- BaMgSn₁₂Au₂ [No. 123]: ML-DFT-r2SCAN shear modulus 12.0 GPa